Task: estimate the ML-r2SCAN meta-GGA result for Zn$_{3}$P$_{4}$ [Fdd2, orthorhombic].
Answer: static ε$_{r}$ 17